Properties predicted by machine learning for materials that may not exist (not simulated directly):

tetragonal CeRh2Si2 in P4/nmm, no. 129 by ML-r2SCAN meta-GGA => K_0 157 GPa